Surrogate-model predictions for real and hypothetical materials.

Within ML-r2SCAN+rVV10 shifted to the HSE06 gap, K2GeCl4 (Fdd2) is found to have an ideal solar cell efficiency η (thickness L = 0.5 μm, direct absorption) of 0.0 %.
Within ML-r2SCAN + spin-orbit coupling, Mn2H6BiN9OS (P-1) is found to have a spin-splitting coefficient α_VB of 0.0000 eV Å.
Within ML-r2SCAN+rVV10, the (010) face of SiTe2 (silicon ditelluride) (P-1) is found to have an estimated surface band gap of 1.03 eV.
Pr3IO7 (Amm2) was studied in ML-DFT (r2SCAN), where its compressional wave velocity equals 5.10 km/s.